Neural-network predictions for possibly hypothetical materials

Compound	Theory	Interlayer distance at the interface [Å]
Sn-ended CaSnO3(010)/Tl(0001) interface	ML-r2SCAN+rVV10	2.27
ZnTiO3(10−14)/Mg(0001) interface	ML-r2SCAN+rVV10	1.10
Mo-ended MoC(0001)/Ag(001) interface	ML-r2SCAN+rVV10	2.36
KBr(001)/Pt(001) interface	ML-r2SCAN+rVV10	2.66
Nb2C(01−12)/Pd(111) interface	ML-r2SCAN+rVV10	1.83
PdSi(011)/Nb(110) interface	ML-r2SCAN+rVV10	1.89
Pd(111) on Al-ended Ti2AlN(0001) (211 MAX structure)	ML-r2SCAN+rVV10	2.01
α-cristobalite-type SiO2(001)/Al3Sc(111) interface	ML-r2SCAN+rVV10	1.34
Sb(0001) on Sc2Si2O7(111) (thortveitite structure)	ML-r2SCAN+rVV10	2.70
Ni(001) on VN(001) (rock salt structure)	ML-r2SCAN+rVV10	1.83
NbC(110)/Bi(0001) interface	ML-r2SCAN+rVV10	2.28
Co(0001) on TiSi2(111) (C49 structure)	ML-r2SCAN+rVV10	1.62